ML estimates (not calculations):

Ir(001) on TaC(001) (rock salt structure) by ML-r2SCAN+rVV10 (remark: this method failed a lab check) => work of separation 4.20 J/m²
Pb(001)/PdCoO2(01−12) interface by ML-r2SCAN+rVV10 (remark: this method failed a lab check) => work of separation 1.23 J/m²
Os(0001) on Li2O(111) (antifluorite structure) by ML-r2SCAN+rVV10 (remark: this method failed a lab check) => work of separation 0.68 J/m²
Sn(100)/BiOCl(001) interface by ML-r2SCAN+rVV10 (remark: this method failed a lab check) => work of separation 0.30 J/m²
Co(0001) on LiF(001) (rock salt structure) by ML-r2SCAN+rVV10 (remark: this method failed a lab check) => work of separation 0.38 J/m²
Cu(111)/VC(001) interface by ML-r2SCAN+rVV10 (remark: this method failed a lab check) => work of separation 2.41 J/m²
Na(110)/rutile-type TiO2(101) interface by ML-r2SCAN+rVV10 (remark: this method failed a lab check) => work of separation 1.19 J/m²
Ni(001)/IrSi(011) interface by ML-r2SCAN+rVV10 (remark: this method failed a lab check) => work of separation 4.03 J/m²
Pb(001)/MoN-terminated MoN(11−20) interface by ML-r2SCAN+rVV10 (remark: this method failed a lab check) => work of separation 1.61 J/m²
Hf(0001) on Li2O(110) (antifluorite structure) by ML-r2SCAN+rVV10 (remark: this method failed a lab check) => work of separation 1.73 J/m²
In(101)/WSi-terminated W5Si3(110) interface by ML-r2SCAN+rVV10 (remark: this method failed a lab check) => work of separation 2.55 J/m²
Ir(001)/Al-terminated Nb2AlC(0001) interface by ML-r2SCAN+rVV10 (remark: this method failed a lab check) => work of separation 5.58 J/m²